Q: What does ML-DFT (r2SCAN) give for AsS$_{3}$Sb [Cmc2$_{1}$]?
A: The electronic permittivity by r2SCAN is 11.8.

Q: What does ML-DFT (r2SCAN) give for a (111)-oriented LiOSbTh surface [P4/nmm]?
A: The ionization energy is 3.51 eV.